# Surrogate-model predictions for possibly hypothetical materials (not calculations)

| compound | space group | theory | bulk over shear modulus |
|---|---|---|---|
| triclinic NbAsO4 | P-1 | ML-DFT (r2SCAN) | 1.200 |